| Crystal | Symmetry | Functional | Predicted VBM–CBM gap [eV] |
|---|---|---|---|
| Ca7RhN6 | Ibam | ML-r²SCAN | 0.31 |